Estimates, from a fitted model

Near room temperature, the ML-estimated Youngs modulus of Al<sub>0.8</sub>Zr<sub>5.056</sub>Co<sub>1.264</sub>W<sub>0.88</sub> is 135 GPa.

As discussed, the ML-estimated Young's modulus of ZrTiMoC<sub>3</sub> is 480 GPa.

tetragonal La<sub>2</sub>Al<sub>2</sub>HgO<sub>7</sub> (space group I4/mmm) is associated with an ML-estimated Young modulus of 300 GPa.

MgCo<sub>4</sub>Ta possesses an ML-estimated Young's modulus E of 190 GPa.